Surrogate-model predictions

LaNi<sub>2</sub>(110) [Fd-3m]/MgI<sub>2</sub>(0001) [P-3m1]; ML-predicted r2SCAN+rVV10 (remark: this method failed a lab check: work of separation); work of separation (WoS): 0.35 J m⁻²
P63mc CdSe(11-20) on Cmcm La3TaO7(110); ML-predicted r2SCAN+rVV10; work of separation (WoS): 0.95 J m⁻²
NbN(10-11) [P-6m2]/In(001) [I4/mmm]; ML-predicted r2SCAN+rVV10; work of separation (WoS): 2.52 J m⁻²
Cr(110) on WO2(100) (tugarinovite structure); ML-predicted r2SCAN+rVV10 (remark: this method has passed no lab check, and failed one on pairs that react); interfacial cleavage energy: 2.91 J m⁻²
CdCN<sub>2</sub>(01-12) [R-3m]/SnSe(100) [Pnma]; ML-predicted r2SCAN+rVV10; work of separation (WoS): 0.42 J m⁻²
P-62m CaAgAs(0001) on Fm-3m PbSe(111); ML-predicted r2SCAN+rVV10; work of separation (WoS): 0.95 J m⁻²
TaB<sub>2</sub>(0001) [P6/mmm]/GaN(0001)A [P6<sub>3</sub>mc]; ML-predicted r2SCAN+rVV10 (remark: this method failed a lab check: work of separation); work of separation (WoS): 4.66 J m⁻²
PbClF(001) [P4/nmm]/ZnGa<sub>2</sub>O<sub>4</sub>(100) [Fd-3m]; ML-predicted r2SCAN+rVV10; work of separation (WoS): 1.05 J m⁻²
Ti<sub>2</sub>GaC(0001) [P6<sub>3</sub>/mmc]/Pr<sub>2</sub>O<sub>2</sub>S(0001) [P-3m1]; ML-predicted r2SCAN+rVV10 (remark: this method failed a lab check: work of separation); work of separation (WoS): 2.19 J m⁻²
CuTe(001) [Pmmn]/NbTe<sub>2</sub>(20-1) [C2/m]; ML-predicted r2SCAN+rVV10; work of separation (WoS): 0.29 J m⁻²
P63/mmc Ho(10-10) on Fd-3m HfW2(111); ML-predicted r2SCAN+rVV10; work of separation (WoS): 3.96 J m⁻²
Ni<sub>3</sub>B(010) [Pnma]/Ca<sub>2</sub>SnO<sub>4</sub>(111) [Pbam]; ML-predicted r2SCAN+rVV10 (remark: this method failed a lab check: work of separation); work of separation (WoS): 1.8 J m⁻²
ZnSnF<sub>6</sub>(01-12) [R-3]/Ca<sub>2</sub>SiO<sub>4</sub>(010) [Pnma]; ML-predicted r2SCAN+rVV10; work of separation (WoS): 1.31 J m⁻²
YbSi<sub>2</sub>(11-21) [P6/mmm]/PrH<sub>2</sub>(111) [Fm-3m]; ML-predicted r2SCAN+rVV10; work of separation (WoS): 1.6 J m⁻²
ScRh<sub>3</sub>(100) [Pm-3m]/SnO(001) [P4/nmm]; ML-predicted r2SCAN+rVV10 (remark: this method failed a lab check: work of separation); work of separation (WoS): 2.43 J m⁻²
ZrSi<sub>2</sub>(010) [Cmcm]/Nb<sub>5</sub>Te<sub>4</sub>(110) [I4/m]; ML-predicted r2SCAN+rVV10; work of separation (WoS): 1.86 J m⁻²
Pnnm NiSb2(101) on Fm-3m YSb(100); ML-predicted r2SCAN+rVV10; work of separation (WoS): 1.1 J m⁻²
PtGe(101) [Pnma]/TlInTe<sub>2</sub>(110) [I4/mcm]; ML-predicted r2SCAN+rVV10 (remark: this method failed a lab check: work of separation); work of separation (WoS): 1.12 J m⁻²
Fm-3m Pb(100) on Fd-3m Bi2Ir2O7(100); ML-predicted r2SCAN+rVV10; work of separation (WoS): 1.11 J m⁻²
TaC(100) [Fm-3m]/Cs<sub>2</sub>ZrCl<sub>6</sub>(100) [Fm-3m]; ML-predicted r2SCAN+rVV10 (remark: this method failed a lab check: work of separation); work of separation (WoS): 0.26 J m⁻²
Ti<sub>2</sub>AlC(0001) [P6<sub>3</sub>/mmc]/Hf(10-11) [P6<sub>3</sub>/mmc]; ML-predicted r2SCAN+rVV10; work of separation (WoS): 3.95 J m⁻²
ErMg(110) [Pm-3m]/ErAs(100) [Fm-3m]; ML-predicted r2SCAN+rVV10; work of separation (WoS): 1.79 J m⁻²
Fm-3m Ag(100) on Pnma SrSnO3(010); ML-predicted r2SCAN+rVV10 (remark: this method failed a lab check: work of separation); work of separation (WoS): 1.3 J m⁻²
Al-terminated 211 MAX-type Ti<sub>2</sub>AlC(0001)/Fe(110) interface; ML-predicted r2SCAN+rVV10 (remark: this method has passed no lab check, and failed one on pairs that react); interfacial cleavage energy: 3.87 J m⁻²